Calculated results with some random noise added

approximate DFT (r2SCAN) predicts that interstitial B (B_{i}) diffusion in MgO (q=+3) has a migration barrier (in all three dimensions) of 2.81 eV. approximate DFT (r2SCAN) predicts that In migration by the interstitial mechanism in ZrO2 (P21/c) (monoclinic, charge +3) has a migration barrier (within the (-1 0 2) plane) of 2.04 eV. approximate DFT (r2SCAN) gives interstitial Fe (Fe_{i}) diffusion in β-Si3N4 (P6_3/m) (q=+1, unpaired electrons: 3) a migration barrier (along [0 0 1]) of 0.34 eV. approximate hybrid DFT (HSE06) gives interstitial Ge (Ge_{i}) diffusion in β-Ga2O3 (C2/m) (q=+4) (remark: In r2SCAN a form with the displaced host atom further from the guest, or the host further rearranged, lies up to 0.1 eV below the lowest compact form) a migration barrier (along [0 0 1]) of 0.59 eV.